ML estimates for possibly hypothetical materials:

* intermetallic TaNi$_{7}$Pt$_{4}$ [P$\bar{1}$], neutral V$_{Pt}$ center, Pt-rich growth conditions: ML-DFT (r2SCAN) formation energy 1.57 eV
* Co$_{8}$Na$_{21}$K$_{7}$Cs$_{4}$O$_{24}$ [P$\bar{1}$], for T = 300 K: ML-r²SCAN+U isotopically pure lattice thermal conductivity 0.86 W/(m K)
* titanium niobium boride (Ti$_{2}$NbB$_{6}$) [C2/m]: ML-DFT (r2SCAN) estimated band gap 0.00 eV
* Cu2Ni3Rh [C2/m]: ML-DFT (r2SCAN) formation energy 0.06 eV/atom
* TmO_x-inserted amorphous SiO$_{2}$/HfO$_{2}$ at a cation dose of 3.6×10¹⁴ cm⁻²: ML-DFT (r2SCAN) (remark: a learned potential made the glass; this method failed a lab check; the HfO2 is largely crystalline) threshold shift -0.244 V
* monolayer ZrS$_{3}$ on a VS$_{2}$ electrode: ML-r²SCAN+rVV10 unrelaxed work of separation 0.29 J/m²
* Cs5LaTe4 [P-42m]: ML-hybrid DFT (HSE06) estimated band gap 2.75 eV
* Co$_{2}$Cr$_{3}$U$_{7}$Gd$_{14}$O$_{54}$ [P$\bar{1}$]: ML-r²SCAN+U and HSE06 static dielectric constant 18.1
* barium gallium tantalum oxide (BaGaTaO$_{5}$) [C2/c], (310)-oriented surface: ML-DFT (r2SCAN) surface energy 1.02 J/m2
* CdMn2WN4 [Pmn21]: ML-DFT (r2SCAN) bulk modulus 134 GPa
* indium chromium oxide (In$_{2}$CrO$_{6}$) [P2$_{1}$2$_{1}$2$_{1}$], (101)-oriented surface, from the bulk band edges: ML-DFT (r2SCAN) ionization energy 7.63 eV
* iridium [Fm$\bar{3}$m], dilute Cu impurity: ML-DFT (r2SCAN) heat of solution from its element 0.48 eV
* NiC$_{4}$N$_{2}$H$_{8}$O$_{4}$ homobilayer: ML-r²SCAN+rVV10 (remark: this method failed a lab check) work of separation 0.549 J/m²
* bilayer FeCoTe4: ML-r²SCAN+rVV10 (remark: this method failed a lab check) work of separation 0.566 J/m²
* potassium silver arsenide (K$_{2}$AgAs) [Cmcm]: ML-hybrid DFT (HSE06) electronic permittivity 6.01
* manganese scandium titanium oxide (MnScTiO$_{5}$) [Cc]: ML-r²SCAN+U (remark: without LO-TO splitting) highest zone-center phonon frequency 763 cm-1
* Pnma Ru4Si3(001) on I-43m Li3NbO4(100): ML-r²SCAN+rVV10 with HSE06 band edges (remark: this method failed a lab check) electron barrier 1.44 eV
* Ni2In on Ge(001): ML-r²SCAN with HSE06 band edges (remark: this method failed a lab check) electron barrier 0.57 eV
* YSe$_{3}$ homobilayer: ML-r²SCAN+rVV10 (remark: this method failed a lab check) work of separation 0.372 J/m²
* Cd$_{3}$Mn$_{4}$Dy$_{2}$Ge$_{3}$O$_{18}$ [R3]: ML-r²SCAN+U formation energy -2.20 eV/atom
* copper germanide (Cu$_{17}$Ge$_{9}$) [Amm2], (111)-oriented surface: ML-DFT (r2SCAN) surface energy 0.94 J/m2
* P4/nmm LaOBr (001)/Fd$\bar{3}$m C (111) junction: ML-r²SCAN+rVV10 with HSE06 band edges valence offset (film less substrate) -0.71 eV
* VRhAs [Pnma]: ML-DFT (r2SCAN) (remark: without LO-TO splitting) highest zone-center phonon frequency 295 cm-1
* Li in an hcp Co matrix (T = 400 K): ML-DFT (r2SCAN) free energy of segregation to grain boundaries -0.24 eV
* PbSnO3/CaHf0.75Ti0.25O3 on KTaO3(001): an ML model of a dielectric-dependent hybrid + SOC (remark: this method failed a lab check) hole barrier from the first layer into the second 0.78 eV
* amorphous As48Ti45Sr7 oxynitride with 8% N: an ML model of a learned potential density 4.10 g/cm³
* P-3m1 CaMg2Bi2(0001) on I-4 ZnAl2Se4(100): ML-r²SCAN+rVV10 (remark: this method failed a lab check) work of separation 0.32 J/m²
* ZnMgSi$_{2}$Sb$_{4}$ [Aem2]: ML-DFT (r2SCAN) static dielectric constant 14.1
* NiTl$_{2}$As$_{4}$Se$_{4}$S$_{4}$ [P$\bar{1}$]: ML-r²SCAN+rVV10 hole mass 2.27 m_e
* Sr on top of O-terminated diamond (111): ML-r²SCAN with HSE06 band edges (remark: this method failed a lab check) electron barrier 4.20 eV
* intermetallic Cu$_{2}$Zn [I4/mmm]: ML-DFT (r2SCAN) formation energy -0.06 eV/atom
* intermetallic Ca$_{3}$Ag$_{4}$Al$_{7}$ [C2/m]: ML-DFT (r2SCAN) formation energy -0.27 eV/atom